A machine-learned model estimated all of the following values to approximate the stated functional; they are not calculations or measurements. Some random noise has been added.

What does ML-HSE06 give for the binding energy (neutral pair relative to its separate neutral parts, positive if bound) of substitutional Be with an interstitial Ag atom as its nearest neighbour in silicon? about 2.19 eV.
The ML-HSE06 number for the pairing energy (isolated neutral defects minus neutral pair, positive if bound) of substitutional P and N at a site normally held by Ge side by side in germanium is 1.67 eV.
The entry for the nearest-neighbour pair of a single Zr atom replacing Si and the N interstitial in SiGe records the ML-HSE06 neutral-pair binding energy as about 1.9 eV.
Checked the ML-HSE06 pair stabilization energy (energy saved by combining two neutral defects into a neutral complex) for Fe on the Si sublattice and Zn at an interstitial site on neighbouring sites in Si and got 3.1 eV.
The ML-HSE06 data give the pair binding energy (energy of the isolated neutral defects minus that of the neutral pair) for a defect pair in SiGe, ordered as zinc blende (the real alloy is random) with the Fe_i defect next to one Na atom in place of a host Ge atom as 2.5 eV.
Here the neutral binding energy (referenced to the two isolated neutral defects, positive if pairing is favoured) for a single vacancy and interstitial Ag on neighbouring sites in Si (Fd-3m) is given by ML-HSE06 as 3.7 eV.
For the pairwise binding energy of one Fe atom in an interstitial position directly beside interstitial Zr in SiGe, ordered as zinc blende (the real alloy is random) (remark: all defects neutral), ML-HSE06 yields about 1.3 eV.
